Output of a DFT surrogate for materials that may not exist (not first-principles results)

Task: estimate the ML-r2SCAN result for orthorhombic GeMo (#63).
Answer: sunlight absorbed by an opaque piece 47.0 %

Q: What does ML-r2SCAN give for monoclinic Ba2CuGe (#11)?
A: The sunlight absorbed by an opaque piece is 56.9 %.

Q: What does ML-r2SCAN give for cubic RhScSe (#216)?
A: The sunlight absorbed by an opaque piece is 58.4 %.

Task: estimate the ML-r2SCAN result for tetragonal AgCaSr4 (#123).
Answer: sunlight absorbed by an opaque piece 31.6 %

Task: estimate the ML-r2SCAN result for hexagonal Ir3Os3W (#176).
Answer: sunlight absorbed by an opaque piece 38.2 %

Task: estimate the ML-r2SCAN result for tetragonal AsPoSc (#129).
Answer: sunlight absorbed by an opaque piece 45.0 %

Task: estimate the ML-r2SCAN result for La2Zn3Ge3 (Pmmm).
Answer: sunlight absorbed by an opaque piece 29.6 %

Q: What does ML-r2SCAN give for ScMgIrPt (P4mm)?
A: The sunlight absorbed by an opaque piece is 33.9 %.

Task: estimate the ML-r2SCAN result for rhombohedral Ir2La3 (#167).
Answer: sunlight absorbed by an opaque piece 49.3 %

Task: estimate the ML-r2SCAN result for tetragonal CSr2 (#123).
Answer: sunlight absorbed by an opaque piece 42.3 %

Q: What does ML-r2SCAN give for rhombohedral LaS8SrY5 (#146)?
A: The sunlight absorbed by an opaque piece is 47.1 %.

Task: estimate the ML-r2SCAN result for Mg4Cu27Ag5Ru6Rh2 (P4/mmm).
Answer: sunlight absorbed by an opaque piece 33.1 %